* Na$_{3}$Ce$_{2}$NpS$_{6}$ [C2/m, monoclinic]: ML-r²SCAN ΔH$_{f}$ -2.04 eV atom⁻¹
* Ta$_{16.1}$Bi$_{14.8}$B$_{2.7}$O$_{66.4}$ glass: ML-r2SCAN with HSE06's shift (remark: a learned potential made the glass; this method failed a lab check) predicted Tauc gap energy E$_{T}$ 4.06 eV
* Hf$_{31.4}$Lu$_{2.4}$O$_{66.3}$ glass: ML-r²SCAN (remark: a learned potential made the glass) low-frequency dielectric constant 18.9
* CaMnO$_{3}$ [I4/m, tetragonal], interchange of one Ca atom and one Mn atom, charge: 0: ML-r²SCAN total energy change on exchanging the positions of two nearby atoms 4.27 eV
* Ti$_{35}$Sn$_{18}$Sb$_{2}$Au [P4/mmm, tetragonal]: ML-r²SCAN ΔH$_{f}$ -0.43 eV atom⁻¹
* (102)-oriented BaMgSbF surface [P4/nmm, tetragonal]: ML-r2SCAN+rVV10 ionization energy 3.65 eV
* Sr$_{2}$ScAlFe$_{4}$Se$_{10}$ [Cmc2$_{1}$, orthorhombic]: ML-r2SCAN and r2SCAN+rVV10 static ε$_{r}$ 15.4
* PbTiO$_{3}$/LaScO$_{3}$ interface on a (001) KTaO$_{3}$ substrate: an ML model of a dielectric-dependent hybrid with spin–orbit coupling (remark: this method failed a lab check) hole barrier from PbTiO$_{3}$ into LaScO$_{3}$ 1.05 eV
* Zn$_{19.2}$Sn$_{13.2}$Zr$_{5.6}$In$_{2}$O$_{59.9}$ glass: ML-r2SCAN+rVV10 (remark: a learned potential made the glass) mass per unit volume 6.08 g cm⁻³
* fergusonite GdNbO$_{4}$(010)/pyrite-type RuTe$_{2}$(110): ML-r2SCAN+rVV10 (remark: this method failed a lab check) separation work 0.53 J/m^2
* (100)-oriented LaTl$_{3}$Au$_{4}$O$_{4}$F$_{16}$ surface [P2$_{1}$/m, monoclinic], from the bulk band edges: ML-HSE ionization energy 9.25 eV
* Mg$_{3}$NiTi$_{4}$O$_{12}$ [R-3, rhombohedral], interstitial O (O$_{i}$), defect formation energy minimized over growth conditions: ML-r2SCAN with HSE06 band edges (remark: further charges may be stable) formation energy (E$_{F}$ = E$_{g}$/2) 3.16 eV
* Ta$_{2}$O$_{5}$ gate dielectric on Si: ML-r2SCAN with hybrid band edges (remark: a learned potential made the glass; this method failed a lab check) conduction-edge offset (barrier for electrons) 0.63 eV
* (010)-oriented Y$_{2}$S$_{3}$ surface [Fddd, orthorhombic]: an ML model of the study of adsorption in HSE06 (starting from r2SCAN's structures) HSE06 adsorption energy of S 0.11 eV
* LaAlO$_{3}$/NaTa$_{0.25}$Sb$_{0.75}$O$_{3}$ interface on a (001) K$_{0.5}$Ag$_{0.5}$SbO$_{3}$ substrate: an ML model of a dielectric-dependent hybrid with spin–orbit coupling (remark: this method failed a lab check) hole barrier from LaAlO$_{3}$ into NaTa$_{0.25}$Sb$_{0.75}$O$_{3}$ 0.59 eV
* RbI(H$_{2}$O)$_{2}$ homobilayer: ML-r2SCAN+rVV10 (remark: this method failed a lab check) interfacial work of separation 0.381 J/m^2